Learned estimates of DFT results for possibly hypothetical materials (not calculations):

| Formula | Space group | System | Theory | Remark | Ionization potential (IP) [eV] |
|---|---|---|---|---|---|
| Si8BC8P | No. 156 | (10-10) surface | ML-r2SCAN+rVV10 | - | 5.28 |
| Rb26InGaAg4P12 | P21 | (10-1) surface | ML-r2SCAN+rVV10 | - | 1.72 |
| Li5ZrAs3 (lithium zirconium arsenide) | No. 14 | (11-1) surface | ML-DFT (r2SCAN) | - | 3.81 |
| NaBiSe2 (sodium bismuth selenide) | No. 33 | (010) surface | ML-r2SCAN+rVV10 | - | 5.29 |
| ordered Cd0.5Zn0.5Cl2 | No. 110 | (100) surface | ML-DFT (r2SCAN) | - | 7.69 |
| CsK(ClO4)2 | P21/m | (001) surface | ML-DFT (r2SCAN) | - | 7.52 |
| Na2GeMoO6 | P-31c | (11-24) surface | ML-DFT (r2SCAN) | - | 6.26 |
| La4NiGe2Te3S7 | No. 15 | (11-1) surface | ML-DFT (r2SCAN) | - | 5.03 |
| Cs2BaF4 (cesium barium fluoride) | No. 55 | (100) surface | ML-r2SCAN+rVV10 | - | 5.97 |
| orthorhombic Sm2TiO5 | - | (210) surface | ML-DFT (r2SCAN) | 4f levels left out | 6.28 |
| CaThC3O9 | R-3 | (0001) surface | ML-DFT (r2SCAN) | - | 6.84 |
| LaAlTeO6 | P-31c | (10-12) surface | ML-DFT (r2SCAN) | - | 6.55 |